Compound & Symmetry & Theory & Estimated band-gap energy [eV] \\
\hline
Cd35 Hg1 Se8 Te28 & P-4m2, No. 115 & ML-HSE06 & 1.2 \\
Ac1 La1 O4 & Cm, No. 8 & ML-HSE06 & 5.2 \\